RT ML-estimated heat of formation of Eu6Mg8O17: -3.2 eV/atom
RT ML-estimated heat of formation of YScP2: -1.7 eV/atom
RT ML-estimated heat of formation of Ag3S2: 0.02 eV/atom
RT ML-estimated heat of formation of NaSi3ClO10: -2.0 eV/atom
RT ML-estimated heat of formation of FeCr2Ag2S5: -0.70 eV/atom
RT ML-estimated heat of formation of Zr2Sn (P6422): -0.74 eV/atom
RT ML-estimated heat of formation of NdIn5CoO10: -2.0 eV/atom